Q: What does ML-r2SCAN+U and HSE06 give for La4MgZr2TiO12 in Cm?
A: The strongest infrared line is 286 cm-1.

Q: What does ML-DFT (r2SCAN) give for SrNd2Ga2O7 (strontium neodymium gallium oxide) in P1?
A: The strongest infrared line is 285 cm-1.

Q: What does ML-r2SCAN+rVV10 and r2SCAN give for BiPSe2S2 in P-1?
A: The strongest infrared line is 519 cm-1.

Task: estimate the ML-r2SCAN+rVV10 and r2SCAN result for C14H8N2O6W in P-1.
Answer: strongest infrared line 1768 cm-1

Q: What does ML-DFT (r2SCAN) give for Ca2NdBiO6 (calcium neodymium bismuth oxide) in C2/m?
A: The strongest infrared line is 362 cm-1.

Task: estimate the ML-r2SCAN+U and PBEsol+U result for LiCo2O4 (lithium cobalt oxide) in P2/m.
Answer: strongest infrared line 544 cm-1

Task: estimate the ML-PBEsol+U result for DyBi2O4I in P4/mmm.
Answer: strongest infrared line 269 cm-1

Q: What does ML-DFT (r2SCAN) give for Zn(HSeO4)2 in P21/c?
A: The strongest infrared line is 2644 cm-1.

Q: What does ML-r2SCAN+rVV10 and r2SCAN give for Cs3InSbAs in Ima2?
A: The strongest infrared line is 162 cm-1.

Q: What does ML-r2SCAN+rVV10 and r2SCAN give for LiInSeS in R3m?
A: The strongest infrared line is 236 cm-1.

Task: estimate the ML-r2SCAN+U and HSE06 result for Ni3Mn9O16 (nickel manganese oxide) in P1.
Answer: strongest infrared line 457 cm-1

Q: What does ML-r2SCAN+U and HSE06 give for CaV2O(AsO4)2 in Pnma?
A: The strongest infrared line is 678 cm-1.